Values estimated by a neural network for materials that may not exist (not simulated directly):

At the ML-r2SCAN+rVV10 with HSE06 band edges level, P-3m1 Pr2O3(0001) on R-3m Ba3Nb2O8(01-12) (remark: 4f levels left out) shows a valence band offset of Pr2O3 with respect to Ba3Nb2O8 of 0.98 eV.
At the ML-r2SCAN level, a CrBi2O6(110) slab (space group Aea2) shows an ionization potential (IP) of 6.74 eV.
According to ML-r2SCAN+rVV10, a SnPrKSe3(01-13) slab (space group P3m1) has a surface energy σ of 0.47 J/m².
At the ML-r2SCAN+rVV10 level, ScRb3Se3 (space group C2/m) shows a hole mass of 6.6 mₑ.
At the ML-r2SCAN+rVV10 level, α-In2Se3 monolayer (tetrahedral In down) supported on TiC(100) shows a W_ad (unrelaxed) of 0.34 J/m².
According to ML-r2SCAN+rVV10, a-Ga20Lu20O60 (remark: a learned potential made the glass) has a formation energy E_f of -2.87 eV per atom.
At the ML-r2SCAN+rVV10 level, bilayer TaMnTe2 (remark: this method failed a lab check) shows an interlayer separation energy of 0.355 J/m².
According to ML-r2SCAN, amorphous iron-titanium-fluorine (41 at.% Fe, 29 at.% Ti and 30 at.% F) (remark: a learned potential made the glass) has a gravimetric density of 5.69 g/cm³.